These calculated values have been blurred a little, so none is exact.

The approximate r²SCAN activation barrier for 3D migration (upper bound) for Fe migration by the interstitial mechanism in InGaAs2 (P-4m2, ordered zinc-blende, charge +2, unpaired electrons: 4) (remark: The search reached its limit of time before it had tried every likely hop, so a lower path is likelier than usual) is 0.60 eV.
Checked the approximate r²SCAN upper limit on E_mig for (0 0 1) in-plane diffusion for Ta migration by the interstitial mechanism in Ga2O3 (C2/m, β-phase, charge +5) (remark: In r2SCAN a form with the displaced host atom further from the guest, or the host further rearranged, lies up to 0.3 eV below the lowest compact form; The r2SCAN search in 240 sites also met a path whose top is at only about 1.6 eV) and got about 2.74 eV.
For the activation barrier for 3D migration (upper bound) of Cu migration by the interstitial mechanism in LiTaO3 (R3c, rhombohedral, charge +2, unpaired electrons: 1), approximate r²SCAN yields about 1.19 eV.
What does approximate r²SCAN give for the activation barrier for 3D migration (upper bound) of F_i diffusion in HfZrO4 (hafnium zirconate) (Pc, ordered ferroelectric, q = -1)? 2.5 eV.
The entry for W_i diffusion in YOF (yttrium oxide fluoride) (R-3m, rhombohedral, q = +2) (remark: In r2SCAN the search met a form with two or more host atoms on other elements' sites, 3.1 eV under the path's top) records the approximate r²SCAN activation barrier for 3D migration (upper bound) as about 5.50 eV.
The approximate r²SCAN prediction for the upper limit on E_mig for (1 0 -1) in-plane diffusion of Ga migration by the vacancy mechanism in TiO2 (I41/amd, anatase, on Ti's site, paired with a vacancy of Ti, charge -5) (remark: The guest and the vacancy have formal charges of one sign, so they may repel, and be kept together only by the definition) is about 2.0 eV.
For Sb_i diffusion in YOF (yttrium oxide fluoride) (R-3m, rhombohedral, q = -1) (remark: In r2SCAN the search met a form with two or more host atoms on other elements' sites, 1.8 eV under the path's top), approximate r²SCAN gives the activation barrier for 3D migration (upper bound) as about 1.86 eV.
The activation barrier for 3D migration (upper bound) for vacancy-mediated Y diffusion on the Ti sublattice in TiO2 (titanium(IV) oxide) (P4_2/mnm, rutile, q = -5) (remark: The guest and the vacancy have formal charges of one sign, so they may repel, and be kept together only by the definition), according to approximate r²SCAN, is about 2.3 eV.
Applied to interstitial vanadium diffusion in ZrO2 (zirconium(IV) oxide) (P2_1/c, monoclinic, q = +2, unpaired electrons: 3), approximate r²SCAN gives the activation barrier for 3D migration (upper bound) as 2.97 eV.
Applied to Ni_i diffusion in Al2O3 (aluminum(III) oxide) (C2/m, θ-phase, q = +2, unpaired electrons: 2), approximate r²SCAN gives the upper limit on E_mig for (2 0 -1) in-plane diffusion as about 0.8 eV.
The entry for B_i diffusion in GaN (gallium mononitride) (P6_3mc, wurtzite, q = +1) records the approximate r²SCAN activation barrier for 3D migration (upper bound) as about 1.5 eV.
Modelling Si migration by the interstitial mechanism in SnO2 (P42/mnm, rutile, charge +4) (remark: In r2SCAN a form with the displaced host atom further from the guest, or the host further rearranged, lies up to 0.2 eV below the lowest compact form) with approximate r²SCAN, one finds that the activation barrier for 3D migration (upper bound) is 2.7 eV.
System: Au_i diffusion in SiC (carborundum) (P6_3mc, 4H, q = +1); functional: approximate r²SCAN; activation barrier for 3D migration (upper bound): 1.6 eV.
With exchange and correlation described by approximate r²SCAN, the upper limit on E_mig for (1 0 0) in-plane diffusion for In_i diffusion in Ga2O3 (gallium sesquioxide) (C2/m, β-phase, q = +3) (remark: In r2SCAN a form with the displaced host atom further from the guest, or the host further rearranged, lies up to 0.2 eV below the lowest compact form) is 0.99 eV.
